Estimates, from a fitted model

# ML-estimated linear thermal expansion coefficient [10⁻⁶/K]; ML-estimated formation enthalpy [eV/atom]; ML-estimated thermal conductivity [W/m·K]
P2S5 (diphosphorus pentasulfide) 20.0 -0.24 3.58
Cu2Fe3 14.2 0.08 52
Fe0.89Ni0.11 11.5 -0.01 56
Fe2Ba2Se3O2 13.7 -1.72 1.90
Pt0.94Rh0.06 8.9 0.04 51
TaYBa2Te6 14.9 -1.34 0.51
MnPtCoFe [Fm-3m] 11.4 -0.28 30.1
CsSb2I2F21 30.1 -2.04 0.71